Rough figures, taken from calculations and perturbed at random.

The approximate r2SCAN+rVV10 with HSE06 band edges prediction for the conduction band discontinuity ΔE_c (positive if higher in TiS2) of the TiS2(0001) [P-3m1]/Lu2O3(110) [Ia-3] interface is -4.58 eV.
We report the approximate r2SCAN+rVV10 with HSE06 band edges conduction band discontinuity ΔE_c (positive if higher in Bi2Se3) for the Bi2Se3(0001) [R-3m]/Bi2Te2Se(0001) [R-3m] interface as -0.5 eV.
The approximate r2SCAN+rVV10 with HSE06 band edges data give the conduction band discontinuity ΔE_c (positive if higher in PbS) for the PbS(100) [Fm-3m]/CdSnP2(100) [I-42d] interface as -0.2 eV.
System: the CuRhO2(10-14) [R-3m]/CdTe(110) [F-43m] interface; functional: approximate r2SCAN+rVV10 with HSE06 band edges; conduction band discontinuity ΔE_c (positive if higher in CuRhO2): about 0.0 eV.
